Surrogate-model predictions

* C-type Y2O3, K on Y's site next to Zr on Y's site: estimated HSE06 (remark: shallow levels aren't counted) -1/-2 thermodynamic level (from VBM) 5.6 eV
* bulk 2H-WS2, Mg occupying one W site next to one H atom in an interstitial position: ML-predicted HSE06 (remark: shallow levels aren't counted) ε(0/-1) above the valence band maximum 0.14 eV